compound & space group & system & theory & remark & result \\
\hline
AlSi$_{6}$ & I4$_{1}$/amd, no. 141 & - & ML-r2SCAN & - & predicted E$_{gap}$ 0.00 eV \\
amorphous O73Ta27 oxynitride with 47% N & - & - & ML-r2SCAN+rVV10 & a learned potential made the glass & gravimetric density 6.23 g/cm^3 \\
Au alloyed with F (T = 650 K) & - & - & ML-r2SCAN & - & grain-boundary segregation free energy ΔG$_{seg}$ -0.45 eV \\
Y2ScPd9 & P4/mmm & - & ML-r2SCAN & - & B$_{0}$ 143 GPa \\
Au(111)/ML arsenene & - & - & ML-r2SCAN+rVV10 & - & work per unit area to rigidly separate the interface 0.85 J m⁻² \\
Sr$_{9}$TaNbZn$_{12}$Ge$_{4}$ & Immm, no. 71 & - & ML-r2SCAN & - & plasma frequency 2.12 eV \\
crystalline W$_{3}$ZrC$_{4}$ on Al$_{2}$O$_{3}$ & - & - & ML-r2SCAN & a learned potential made the glass; this method failed a lab check & effective metal work function 3.97 eV \\
C$_{8}$H$_{13}$NO$_{3}$S(10$\bar{1}$) slab & P2$_{1}$, no. 4 & from the bulk band edges & ML-r2SCAN & - & ionisation energy 5.83 eV \\
Sr$_{6}$CaHf(BO$_{3}$)$_{6}$ & R$\bar{3}$, no. 148 & Nb on the Hf site & ML-HSE06 & further charges may be stable & (+1/0) CTL above the VBM 3.26 eV \\
Ba3Ga2(HPO3)6 & R-3 & - & ML-r2SCAN & - & E$_{f}$ -2.21 eV atom⁻¹ \\
PbUO$_{2}$(TeO$_{3}$)$_{2}$ & C2/m, no. 12 & - & ML-HSE06 & - & predicted E$_{gap}$ 3.52 eV \\
HfRu(100)/SrSi$_{6}$N$_{8}$(100) interface, lattice match 3 & - & - & ML-r2SCAN+rVV10 with HSE06 band edges & this method failed a lab check & φ$_{Bn}$ 1.68 eV \\
CaSnSe$_{2}$ & Imma, no. 74 & - & ML-r2SCAN+rVV10 & - & E$_{f}$ -1.36 eV atom⁻¹ \\
bilayer of Ag$_{2}$BrF(H$_{2}$O) & - & - & ML-r2SCAN+rVV10 & this method failed a lab check & reversible work of separation per unit interface area 0.571 J m⁻² \\
Mg$_{3}$MnV$_{6}$In$_{8}$Fe & P6$_{3}$mc, no. 186 & - & ML-r2SCAN & - & predicted E$_{gap}$ 0.00 eV \\
Ga7BN8 & Cm & interstitial Cl & an ML model of the study of a defect (r2SCAN, against HSE06's band edges) & further charges may be stable & defect formation energy for a midgap Fermi level, minimized over the allowed atomic chemical potentials 5.99 eV \\